ML estimates for possibly hypothetical materials (not first-principles results).

According to ML-DFT-r2SCAN, 4H-SiC(000-1) contacted by NbRh₃ has an interfacial energy γ of 0.79 J/m2.
At the ML-r2SCAN+rVV10 level, glassy Sb₀.₄₉Te₀.₃₂P₀.₁Si₀.₀₉ (remark: a learned potential made the glass) shows an elastic modulus (E) of 25.9 GPa.
At the ML-DD-RSH-CAM level, the Hᵢ defect in Na₄Si₃B₃O₁₂I (space group #218) (remark: further charges may be stable) shows a (−/0) thermodynamic transition level above the valence band edge of 6.10 eV.
According to ML-DFT-r2SCAN, the V_N⁰ defect in Ti₄ON (space group #109) (N-rich) has an E_form of 4.31 eV.